Estimated by a model fitted to DFT

## wurtzite AlN in P63mc, empty Al lattice site adjacent to a vacancy left by a missing Al atom
ML-HSE06 results
reaction energy gain for v_Al(-2) + v_Al(-2) → v_Al–v_Al(-4): -1.03 eV